Estimated by a model fitted to DFT

[ML-predicted HSE06] wurtzite GaN (P63mc), Y on Ga's site next to interstitial C (remark: shallow levels aren't counted): ε(+2/+1) above the valence band maximum = 1.18 eV